Formula	Symmetry	Case	Method	Remark	Result
orthorhombic RbNiBr3	#62	-	ML-r2SCAN and r2SCAN+rVV10	-	static dielectric constant κ 6.47
tetragonal Y2Sc3P5O20	#115	-	ML-r2SCAN+U	-	hole mass 5.0 m₀
ZrSiSe–1L-WSi2N4 interface	-	-	ML-r2SCAN+rVV10	-	unrelaxed W_sep 0.31 J/m²
glassy Hf0.52Al0.37Si0.11O1.81	-	-	ML-r2SCAN with HSE06's shift	a learned potential made the glass; this method failed a lab check	predicted optical band gap Eg from the Tauc plot 5.77 eV
hexagonal SiP2O7	#176	vanadium substitutional on silicon	ML-hybrid DFT (HSE06)	further charges may be stable	transition level ε(1+/0) measured from the VBM 1.52 eV
tetragonal CrNi2Cu	#123	-	ML-DFT (r2SCAN)	-	elastic shear modulus 89 GPa
monoclinic Ba5Ge4	#10	-	ML-hybrid DFT (HSE06)	-	predicted band gap Eg 0.00 eV
glassy Ga0.08Ge0.16As0.1Te0.66	-	-	ML-hybrid DFT (HSE06)	a learned potential made the glass	predicted electronic gap not counting tail states 1.32 eV
trigonal Sn10MnSe7	#164	-	ML-r2SCAN+rVV10	-	predicted band gap Eg 0.00 eV
orthorhombic Ca3Ho4Si9Sn3O33	#52	calcium-site vacancy, growth conditions giving the lowest defect formation energy	ML-r2SCAN with HSE06 band edges	further charges may be stable	defect formation energy at mid-gap 1.77 eV
hexagonal Hf3N	#194	-	ML-DFT (r2SCAN)	-	formation energy -0.97 eV per atom
(20-1) monoclinic Sc6CN2 surface	#12	-	ML-RPBE	-	Ead of C using RPBE 1.62 eV
monolayer MoSSe (S side down) on Ti(0001)	-	-	ML-r2SCAN+rVV10	-	unrelaxed W_sep 3.07 J/m²
amorphous SiO2/HfO2 with an oxide layer of 75% Al and 25% Mo	-	-	ML-DFT (r2SCAN)	a learned potential made the glass; this method failed a lab check; the HfO2 is largely crystalline	Vth shift 0.130 V
Hf2CuC	C2	(20-1) surface	ML-DFT (r2SCAN)	-	surface energy 1.93 J/m²
orthorhombic Ca6Ir5Ge	#65	Ir–Ge antisite pair, charge: 0	ML-DFT (r2SCAN)	-	formation energy of a close antisite pair 0.01 eV
cubic Lu2Hf2O7	#227	-	ML-hybrid DFT (HSE06)	-	formation energy -3.63 eV per atom
glassy Hf0.69Sr0.17Al0.14O1.76	-	-	ML-DFT (r2SCAN)	a learned potential made the glass	low-frequency dielectric constant 16.2
(111) tetragonal ScNi2In surface	#123	-	ML-DFT (r2SCAN)	-	vacuum work function 3.96 eV
(10-1) monoclinic Sr2DyRuO6 surface	#14	from the bulk band edges	ML-DFT (r2SCAN)	4f levels left out	ionisation energy 5.32 eV
glassy silicon calcium boron aluminum oxynitride (Ca/(Si+Ca+B+Al) = 0.18, B/(Si+Ca+B+Al) = 0.08, Al/(Si+Ca+B+Al) = 0.08, N/(N+O) = 0.28)	-	-	ML-DFT (r2SCAN)	a learned potential made the glass	low-frequency dielectric constant 7.12
tetragonal Ba2Au2Ga6Sn3	#107	-	ML-DFT (r2SCAN)	-	elastic shear modulus 19.7 GPa
cubic SrS(100) grown on monoclinic AlNbO4(001)	-	-	ML-r2SCAN+rVV10 with HSE06 band edges	-	VBO (SrS − AlNbO4) 2.78 eV
monolayer h-BN on Hf(10-10)	-	-	ML-r2SCAN+rVV10 with HSE06 band edges	this method failed a lab check	n-SBH 1.85 eV